# Surrogate-model predictions for materials that may not exist (not first-principles results)

amorphous Al48Si40B12 oxynitride with 32% N
functional: ML-r2SCAN meta-GGA
remark: a learned potential made the glass
total dielectric constant (electronic + ionic): 7.2

largely disordered Al/ZrO2 stack
functional: ML-r2SCAN meta-GGA
remark: a learned potential made the glass
unrelaxed W_sep: 2.3 J m-2

As2S3 homobilayer
functional: ML-r²SCAN+rVV10
remark: this method failed a lab check
energy per unit area required to separate the layers: 0.26 J m-2

Y6FeS12 (space group R-3, No. 148)
functional: ML-r2SCAN meta-GGA
formation energy per atom: -1.9 eV/atom

V4Co5As5 (space group I-4, No. 82), for T = 300 K
functional: ML-r2SCAN meta-GGA
kL (no isotope scattering): 19 W m⁻¹ K⁻¹

Rb2CdBr4 (space group P21/c, No. 14)
functional: ML-r²SCAN+rVV10
hole effective mass mp*: 4 m_e

BaSnO3/KTa0.5Nb0.5O3 interface, (001) orientation, at the in-plane lattice constant of SrZrO3
functional: an ML model of a dielectric-dependent hybrid + spin-orbit coupling
remark: this method failed a lab check
valence band step from KTa0.5Nb0.5O3 to BaSnO3: -0.5 eV

MnS3 homobilayer
functional: ML-r²SCAN+rVV10
remark: this method failed a lab check
energy per unit area required to separate the layers: 0.35 J m-2

In3AgPt15W12 (10-1) (space group P2/c, No. 13)
functional: ML-r2SCAN meta-GGA
electron work function: 4.7 eV

V12AlGe3 (space group Pmmm)
functional: ML-r2SCAN meta-GGA
compression modulus: 176 GPa

BaSrAlTaO6 (space group F-43m, No. 216)
functional: ML-r2SCAN meta-GGA
remark: without LO-TO splitting
highest Γ-point phonon frequency: 840 1/cm

Zr15Co12Si9Ni4Sb2 (space group P4/mmm, No. 123)
functional: ML-r2SCAN meta-GGA
estimated energy band gap: 0.0 eV